# Predictions of a model fitted to DFT for possibly hypothetical materials

At the ML-DFT (r2SCAN) level, Ga4Sc2O9 (P-3c1) shows an electronic part of the relative permittivity (εel) of 4.25.
At the ML-DFT (r2SCAN) level, Bi2SiSe5 (P21/c) shows a high-frequency dielectric constant ε∞ (r2SCAN) of 10.3.
According to ML-DFT (r2SCAN), Sm3Si2O6Cl5 (C2/m) has an electronic part of the relative permittivity (εel) of 3.10.
At the ML-r2SCAN+U and HSE06 level, CoCuTeO6 (Cmme) shows an electronic part of the relative permittivity (εel) of 6.83.
At the ML-hybrid DFT (HSE06) level, NaCu4Sb3O9F6 (P-1) shows an electronic part of the relative permittivity (εel) of 3.19.
At the ML-DFT (r2SCAN) level, Mg2BaSe3 (Cm) shows a high-frequency dielectric constant ε∞ (r2SCAN) of 4.96.
According to ML-DFT (r2SCAN), LaSrLiO3 (Pnma) has a high-frequency dielectric constant ε∞ (r2SCAN) of 3.92.
At the ML-DFT (r2SCAN) level, In3Al2Mg2Sb3Te2Se6 (P-1) shows a high-frequency dielectric constant ε∞ (r2SCAN) of 8.01.